# Surrogate-model predictions for possibly hypothetical materials

Q: What does ML-GGA-PBEsol give for the (203̄) surface plane of HfAl₂Nb₃ [C2/m]?
A: The surface energy is 2.21 J/m2.

Q: What does ML-r²SCAN give for ScIrAu [Pm]?
A: The shear modulus is 57 GPa.

Q: What does ML-r²SCAN give for Li₃Sb₃TeSe₁₂ [R3]?
A: The electronic permittivity by r2SCAN is 11.2.

Task: estimate the ML-r²SCAN+rVV10 result for melt-quenched amorphous B₀.₆₈Ba₀.₃₂O₀.₆₅₆N₀.₄₅₆ (remark: a learned potential made the glass).
Answer: density 3.72 g/cm³

Task: estimate the ML-r²SCAN result for NdMn₂P₂ [P4/nmm].
Answer: bulk modulus 83 GPa

Task: estimate the ML-r²SCAN result for Ag₂HgSiSe₂S₂ [C2] (absolute temperature 300 K).
Answer: isotopically pure lattice thermal conductivity 0.32 W/(m K)

Q: What does ML-r²SCAN give for KGaI₄ [P2₁/c]?
A: The electronic permittivity by r2SCAN is 3.59.

Q: What does ML-r²SCANh give for Ti₃PdO₈ [Cmmm]?
A: The electronic permittivity is 7.28.

Q: What does ML-r²SCAN on a learned potential's paths give for Ta vacancy migration in tantalum hemicarbide [P3̄m1] (path: the easiest)?
A: The migration barrier is 3.14 eV.

Q: What does ML-r²SCAN+rVV10 give for BaGeF₆(112̄0) covered by InGaSb₂(100) [zincblende (110)] (remark: this method failed a lab check)?
A: The work of separation is 0.24 J/m².

Task: estimate the ML-r²SCAN+rVV10 with HSE06 band edges result for TiC(100) on top of K₂PdCl₆(100) (remark: this method failed a lab check).
Answer: electron barrier 0.38 eV

Task: estimate the ML-r²SCAN result for Sr₃Mg₆Si₅ [Cmcm] (temperature: 300).
Answer: mean lattice thermal conductivity with one isotope of each element at 300 K by the Boltzmann equation in r2SCAN 2.44 W/(m K)

Task: estimate the ML-r²SCAN+rVV10 with HSE06 band edges result for P-6m2 NbN(10-10) on Fm-3m CrN(100) (remark: this method failed a lab check).
Answer: electron barrier 0.75 eV

Task: estimate the ML-r²SCAN with HSE06 band edges result for YPt2 on O-terminated diamond(001) (remark: this method failed a lab check).
Answer: electron barrier 4.16 eV

Q: What does ML-r²SCAN with hybrid band edges give for the GaP–amorphous Y₀.₆P₀.₄O₁.₉ interface (remark: a learned potential made the glass; this method failed a lab check)?
A: The electron barrier is 2.48 eV.

Task: estimate the ML-r²SCAN result for SrLaGe [P4/nmm].
Answer: formation energy -0.66 eV/atom